These calculated values have been blurred a little, so none is exact

| Compound | Symmetry | Case | Functional | Remark | Result |
|---|---|---|---|---|---|
| 4H-SiC | P63mc | F on C's site next to P on C's site | approximate HSE06 | - | Eb (energy cost of separating the pair) for (F_C-P_C)[0] from F_C[−] + P_C[+] 1.25 eV |
| alpha-quartz silicon dioxide | No. 154 | oxygen divacancy | approximate HSE06 | - | Eb (energy cost of separating the pair) for (v_O-v_O)[−] from v_O[−] + v_O[0] 0.16 eV |
| CuAu-I ordered InGaAs2 | P-4m2 | Sn on In's site next to a vacancy of Ga, an ordered alloy | approximate HSE06 | Sn_In–v_Ga can rearrange into a lower defect; v_Ga can rearrange into a lower defect | Eb (energy cost of separating the pair) for neutral pair from neutral constituents 0.84 eV |
| β-silicon nitride | No. 176 | pair made of a N vacancy defect and O incorporated on the N sublattice | approximate HSE06 | O_N–v_N(-2) has rearranged away from the named sites; the host may rearrange around O_N(-1) | Eb (energy cost of separating the pair) for (O_N-v_N)[2−] from O_N[−] + v_N[−] 0.56 eV |